Estimated by a model fitted to DFT

At the surrogate HSE06 level, a complex of an I_O substitution and Li replacing a Mg atom in MgO (Fm-3m) shows a binding energy evaluated at mid-gap of 1.27 eV.

According to ML-HSE06, a complex of the O monovacancy and the Fe interstitial at nearest-neighbour separation in theta-Al2O3 (C2/m) has a binding energy associated with v_O(0) + Fe_i(0) → v_O–Fe_i(0) of 0.9 eV.

According to surrogate HSE06, B on Ga's site next to W on Ga's site in zinc-blende GaAs (F-43m) has a charge-conserving binding energy for B_Ga(0) + W_Ga(+1) → B_Ga–W_Ga(+1) of 0.05 eV.

At the estimated HSE06 level, S on the O site next to an Y atom occupying a Hf site in monoclinic HfO2 (P21/c) shows a binding energy (positive if they attract) (S_O(+4) + Y_Hf(-1) → S_O–Y_Hf(+3)) of 1.22 eV.

At the estimated HSE06 level, Ga on the Si sublattice in the first coordination shell of Ge on the Si sublattice in beta-Si3N4 shows a binding energy for all-neutral constituents of -0.02 eV.

At the estimated HSE06 level, a nearest-neighbor pair of a Se atom occupying a N site and a C atom occupying a B site in bulk hexagonal BN shows a binding energy (positive if they attract) (C_B(-1) + Se_N(-1) → C_B–Se_N(-2)) of 1.96 eV.

According to ML-estimated HSE06, substitutional Y on the Si sublattice next to a H interstitial in orthorhombic Si2N2O has a binding energy evaluated at the valence band's top of 0.6 eV.

At the ML-estimated HSE06 level, a Mn atom occupying an In site next to interstitial Li in CuAu-I ordered InGaAs2 (an ordered alloy) shows a pair binding energy for a Fermi level at mid-gap of 0.42 eV.

At the estimated HSE06 level, the I-on-C substitution directly beside Zn on the C sublattice in 4H-SiC (P63mc) shows a binding energy at E_F = the conduction band's bottom of 0.52 eV.

According to ML-predicted HSE06, a N atom occupying a Se site paired with Si replacing a Se atom in 2H-WSe2 has an energy gain upon N_Se(-1) + Si_Se(-1) → N_Se–Si_Se(-2) of -0.12 eV.

At the ML-HSE06 level, the nearest-neighbour pair of the Re_Ga substitutional defect and one Al atom in place of a host Ga atom in InGaZnO4 (P2/m) (an ordered alloy) shows a binding energy of the complex formed via Al_Ga(0) + Re_Ga(+1) → Al_Ga–Re_Ga(+1) of 0.06 eV.

At the surrogate HSE06 level, O at a site normally held by N in the first coordination shell of Hf substituting for Ga in wurtzite GaN shows a binding energy of the complex formed via Hf_Ga(+1) + O_N(+1) → Hf_Ga–O_N(+2) of -0.52 eV.

According to ML-estimated HSE06, an interstitial Fe atom with the Be-on-In substitution as its nearest neighbour in ZB InP has a binding energy (positive if they attract) (between neutral defects) of 1.65 eV.

At the ML-estimated HSE06 level, Y at a Be site next to interstitial C in wurtzite BeO (P63mc) shows a reaction energy gain for Y_Be(-1) + C_i(-2) → Y_Be–C_i(-3) of 1.7 eV.

At the surrogate HSE06 level, the first-neighbour pair formed by one Na atom in an interstitial position and a vacancy left by a missing W atom in 2H-WS2 (P63/mmc) shows a binding energy with the Fermi level at mid-gap of 1.34 eV.

At the ML-predicted HSE06 level, W in place of one Al atom beside a B_Al substitution in wurtzite AlN (P63mc) shows an energy gain upon B_Al(0) + W_Al(+3) → B_Al–W_Al(+3) of 0.35 eV.

According to ML-HSE06, the Sr_Si-Te_O complex in alpha-quartz SiO2 (P3221) has an energy lowering upon pairing, Sr_Si(-1) + Te_O(0) → Sr_Si–Te_O(-1) of 3.17 eV.

According to surrogate HSE06, the Li_Sc-Mg_Sc complex in bixbyite Sc2O3 has a reaction energy gain for Li_Sc(0) + Mg_Sc(0) → Li_Sc–Mg_Sc(0) of 0.99 eV.

According to estimated HSE06, a nearest-neighbor pair of interstitial Fe and Na in place of one La atom in rhombohedral LaAlO3 has an energy gain upon Na_La(-2) + Fe_i(+3) → Na_La–Fe_i(+1) of 2 eV.

At the ML-HSE06 level, a nearest-neighbor pair of a nickel atom at an interstitial site and boron on the carbon site in cubic diamond (C) shows a neutral binding energy of 3.84 eV.

According to ML-predicted HSE06, a Zn_In substitution paired with a chlorine interstitial in bixbyite In2O3 has a binding energy evaluated at the conduction band's bottom of 0.93 eV.

At the ML-estimated HSE06 level, the first-neighbour pair formed by Mo on the Ga sublattice and a single Be atom replacing Ga in β-Ga2O3 shows a binding energy, neutral complex from neutral partners of 2.5 eV.

According to ML-predicted HSE06, substitutional arsenic on the germanium sublattice paired with a lithium interstitial in germanium has a reaction energy gain for As_Ge(+1) + Li_i(+1) → As_Ge–Li_i(+2) of -0.33 eV.

According to surrogate HSE06, the O vacancy paired with interstitial Li in monoclinic ZrO2 (P21/c) has a complex binding energy, v_O(-1) + Li_i(+1) → v_O–Li_i(0) of 1.06 eV.

At the surrogate HSE06 level, K on La's site next to Ti on La's site in hexagonal La2O3 (P-3m1) shows a fixed-charge binding energy (q = -1) of 0.66 eV.

At the ML-predicted HSE06 level, a Sb atom occupying a Ge site beside K on the Ge site in rutile GeO2 shows a binding energy of the complex formed via K_Ge(-3) + Sb_Ge(+1) → K_Ge–Sb_Ge(-2) of 1.08 eV.

At the ML-HSE06 level, Ta on the Sn sublattice next to Y at a site normally held by Sn in litharge-type SnO shows a Fermi-level-dependent binding energy at mid-gap of -0.16 eV.

At the ML-predicted HSE06 level, a complex of a P_Ge substitution and W substituting for Si in zinc-blende SiGe (an ordered alloy) shows a pair binding energy for a Fermi level at the valence band's top of -0.45 eV.

At the ML-HSE06 level, Te replacing a Si atom beside a Ta_Si substitution in diamond cubic Si (Fd-3m) shows a binding energy of the +2 complex of 0.24 eV.

According to estimated HSE06, a complex of a potassium atom at an interstitial site and a Li_i interstitial in 2H-MoS2 (P63/mmc) has a binding energy evaluated at mid-gap of -0.32 eV.

According to ML-predicted HSE06, a nearest-neighbor pair of Si on the Ca site and N at a F site in fluorite CaF2 has an energy released by the reaction N_F(-2) + Si_Ca(-2) → N_F–Si_Ca(-4) of -0.06 eV.